Estimated by a model fitted to DFT

crystal, method, remark, result
gallium(111) grown on lanthanum monotelluride (100), ML-predicted r2SCAN+rVV10, -, ideal work of separation (W_sep) 1.3 J m-2
ZrMo2(111) grown on silicon carbide (110) (F-43m), ML-predicted r2SCAN+rVV10, this method failed a lab check: work of separation, ideal work of separation (W_sep) 4 J m-2
Cmcm LaRh(010) on F-43m AlSb(100), ML-predicted r2SCAN+rVV10, this method failed a lab check: work of separation, ideal work of separation (W_sep) 1.6 J m-2
Pnma Sb2Se3(100) on F-43m CdTe(110), ML-predicted r2SCAN+rVV10, -, ideal work of separation (W_sep) 0.2 J m-2
Pb(001) on B-ended Mo2B(001) (CuAl2 structure), ML-predicted r2SCAN+rVV10, "this method has passed no lab check, and failed one on pairs that react", separation work 1.6 J m-2
iron palladium (001) grown on trigonal silicon nitride (10-10), ML-predicted r2SCAN+rVV10, this method failed a lab check: work of separation, ideal work of separation (W_sep) 3.7 J m-2
platinum(111) grown on YCo5(11-21), ML-predicted r2SCAN+rVV10, -, ideal work of separation (W_sep) 4.4 J m-2
P63/mmc Co(10-11) on R-3m Ba3P2O8(0001), ML-predicted r2SCAN+rVV10, this method failed a lab check: work of separation, ideal work of separation (W_sep) 0.4 J m-2
TaNi3(010) grown on zirconium disilicide (021), ML-predicted r2SCAN+rVV10, -, ideal work of separation (W_sep) 4.5 J m-2
tantalum carbide (100) grown on barium trisulfide (001), ML-predicted r2SCAN+rVV10, this method failed a lab check: work of separation, ideal work of separation (W_sep) 0.8 J m-2
FeAl3Si2(100) grown on tetragonal yttrium disilicide (101), ML-predicted r2SCAN+rVV10, -, ideal work of separation (W_sep) 2 J m-2
Pm-3m BaNbO3(100) on P42/mnm MnO2(100), ML-predicted r2SCAN+rVV10, this method failed a lab check: work of separation, ideal work of separation (W_sep) 2 J m-2